{"compound": "C₂₄H₂₁F₂WP₃", "space_group": "P1", "method": "ML-r2SCAN+rVV10", "hole mass [m_e]": 15.2}
{"compound": "BaCaSiGeN4", "space_group": "P-1", "method": "ML-r2SCAN, averaged at 300 K, over all directions", "mean hole mass [mₑ]": 1.82}
{"compound": "Cs₃Re₄O₄(PO₄)₃", "space_group": "P4̄3m", "method": "ML-r2SCAN", "hole mass [m_e]": 5.2}
{"compound": "Sr₂CuInO₃S", "space_group": "P4/nmm", "method": "ML-r2SCAN", "hole mass [m_e]": 1.12}
{"compound": "CaCu₄TiO(PO₄)₄", "space_group": "P42₁2", "method": "ML-r2SCAN", "hole mass [m_e]": 17.3}
{"compound": "K3La4CdCl17", "space_group": "I-4", "method": "ML-r2SCAN+rVV10", "hole mass [m_e]": 8.9}
{"compound": "BiAuHfTe₄", "space_group": "Pmn2₁", "method": "ML-r2SCAN+rVV10", "hole mass [m_e]": 0.48}
{"compound": "Ba₄Sr₂SeS₅", "space_group": "Immm", "method": "ML-r2SCAN+rVV10", "hole mass [m_e]": 0.88}
{"compound": "RbNaAgP", "space_group": "P2₁/m", "method": "ML-r2SCAN+rVV10", "hole mass [m_e]": 1.62}
{"compound": "KNaF₄·2H₂O", "space_group": "C2/c", "method": "ML-r2SCAN", "hole mass [m_e]": 26.0}
{"compound": "Mg₂ZrO₄", "space_group": "C2/m", "method": "ML-r2SCAN", "hole mass [m_e]": 1.90}
{"compound": "Si₃PH₆", "space_group": "R3m", "method": "ML-r2SCAN", "hole mass [m_e]": 1.41}
{"compound": "KCdP", "space_group": "P4/nmm", "method": "ML-r2SCAN+rVV10", "hole mass [m_e]": 0.60}
{"compound": "Fe₂H₆N₄S", "space_group": "P1", "method": "ML-r2SCAN+rVV10", "hole mass [m_e]": 8.1}
{"compound": "PbPdCl₆", "space_group": "P1̄", "method": "ML-r2SCAN+rVV10", "hole mass [m_e]": 3.14}
{"compound": "K8MnCd3I15Cl5", "space_group": "P-1", "method": "ML-r2SCAN+U+rVV10", "hole mass [m_e]": 2.49}
{"compound": "ScTlZn₁₅O₁₄", "space_group": "Pna2₁", "method": "ML-r2SCAN", "hole mass [m_e]": 2.76}
{"compound": "K₄Zn₁₁Ga₃Ag₃Se₁₅S₄", "space_group": "P2₁", "method": "ML-r2SCAN+rVV10", "hole mass [m_e]": 1.17}
{"compound": "Ca4Ta2O9", "space_group": "Pbcn", "method": "ML-r2SCAN", "hole mass [m_e]": 9.3}
{"compound": "CsK₃Ba₈O₁₀", "space_group": "I4̄2d", "method": "ML-r2SCAN+rVV10", "hole mass [m_e]": 1.81}
{"compound": "AgIrF7", "space_group": "Pnma", "method": "ML-r2SCAN", "hole mass [m_e]": 3.7}
{"compound": "Mn₃Cr₃W₂O₁₆", "space_group": "P1", "method": "ML-r2SCAN+U", "hole mass [m_e]": 5.4}
{"compound": "tetragonal Rb₂KInF₆", "method": "ML-r2SCAN", "hole mass [m_e]": 10.1}
{"compound": "Na₂DyWO₄(PO₄)", "space_group": "Ibca", "method": "ML-r2SCAN", "hole mass [m_e]": 14.1}